These calculated values have been blurred a little, so none is exact.

Q: What is the approximate r²SCAN free energy of grain boundary segregation for Te in Pd at 700 K? A: about -0.75 eV.
The approximate r²SCAN number for the free energy of grain boundary segregation of N in Ru at 400 K is -1.18 eV.
If approximate r²SCAN is used for S in Pd at 700 K, the resulting free energy of grain boundary segregation is -1.22 eV.
Our approximate r²SCAN estimate of the free energy of grain boundary segregation for nickel containing dissolved magnesium at 600 kelvin is about -0.52 eV.
Method: approximate r²SCAN; property: free energy of grain boundary segregation; structure: N in Co at 750 K; value: about -0.81 eV.
For N in Ag at 400 K, we find the approximate r²SCAN free energy of grain boundary segregation to be about -0.59 eV.
In the approximate r²SCAN description of silver containing dissolved lanthanum at 500 kelvin, the free energy of grain boundary segregation is -1.3 eV.
For the free energy of grain boundary segregation for I in Ag at 850 K, the approximate r²SCAN value is about -0.4 eV.
Method: approximate r²SCAN; property: free energy of grain boundary segregation; structure: titanium containing dissolved palladium at 600 kelvin; value: -0.5 eV.
Property: free energy of grain boundary segregation; system: molybdenum containing dissolved iron at 800 kelvin; approximate r²SCAN value: -0.48 eV.
Within approximate r²SCAN, the free energy of grain boundary segregation for silver containing dissolved magnesium at 750 kelvin comes to about 0.03 eV.
As for gold in hexagonal close-packed cobalt at 650 K, the free energy of grain boundary segregation with approximate r²SCAN comes out at about -0.32 eV.
